film of potassium bromide (100) on Si3Ge (110) [diamond structure (100)], lattice match 3 by ML-r2SCAN+rVV10 (remark: this method failed a lab check) => separation work 0.27 J m-2
Nb2CoN3 (P6_3/mcm) by ML-r2SCAN meta-GGA (remark: without LO-TO splitting) => highest optical phonon frequency at Γ 690 cm-1
Li2VO9S2 (I4cm) by ML-HSE06 hybrid DFT => estimated bandgap energy 4.61 eV
Pd2K3RbAs2 (Pm), (10-2) surface by ML-r2SCAN+rVV10 => work function Φ 1.95 eV
ML hafnium diselenide in contact with HfSiS by ML-r2SCAN+rVV10 => rigid work of separation 0.27 J m-2
In0.8125Al0.0625Ga0.125As/In0.3125Al0.6875As0.5625Sb0.4375 on GaSb(001) by ML-HSE06+SOC (remark: this method failed a lab check) => valence band lineup (In0.8125Al0.0625Ga0.125As measured from In0.3125Al0.6875As0.5625Sb0.4375) -0.06 eV
DySeO3F (I-4m2) by ML-HSE06 hybrid DFT => high-frequency dielectric constant ε∞ 2.97
Pt2TiMg (Fm-3m), (100) surface by ML-RPBE => RPBE adsorption energy of C 2.26 eV
CsMgBi (Aem2) by ML-r2SCAN meta-GGA => formation enthalpy -0.58 eV/atom
HgGa2Al2P4S (R3m), (11-20) surface, from the bulk band edges by ML-HSE06 hybrid DFT => IP 5.82 eV
silicon (100)/RhIn interface, with interfacial Cl by ML-r2SCAN with HSE06 band edges (remark: this method failed a lab check) => ΦBn 0.62 eV
AlBa2PSe5 (Pnma) by ML-r2SCAN+rVV10 => electron effective mass 1.07 m0